{"compound": "amorphous S-As (22 at.% As, balance S)", "method": "ML-r²SCAN+D3", "remark": "a learned potential made the glass", "ΔE_form [eV/atom]": 0.01}
{"compound": "FePt contact to CdS(0001)", "method": "ML-r2SCAN meta-GGA", "interfacial energy γ [J m⁻²]": 1.45}
{"compound": "amorphous S-Ge-Si (32 at.% Ge and 15 at.% Si, balance S)", "method": "ML-HSE06 hybrid DFT", "remark": "a learned potential made the glass", "predicted electronic gap not counting tail states [eV]": 2.40}
{"compound": "Cu₂InSe₂S(0 1 0) surface", "space_group": "Cc", "method": "ML-r2SCAN meta-GGA", "surface formation energy [J m⁻²]": 0.46}
{"compound": "ordered Cs₀.₂₅Rb₀.₇₅Au(0001) surface", "space_group": "R-3m", "method": "ML-r2SCAN meta-GGA", "surface formation energy [J m⁻²]": 0.20}
{"compound": "cobalt chromium selenide (CoCrSe₂)", "space_group": "Pmm2", "method": "ML-r²SCAN+rVV10", "bulk modulus K [GPa]": 31.2}
{"compound": "amorphous Zn67Co27Ga6 oxide", "method": "ML-r²SCAN+rVV10", "remark": "a learned potential made the glass", "per-atom formation energy [eV/atom]": -1.62}
{"compound": "SrZn₂(BO₃)₂", "space_group": "P2₁2₁2₁", "method": "ML-r2SCAN meta-GGA", "optical dielectric constant": 2.96}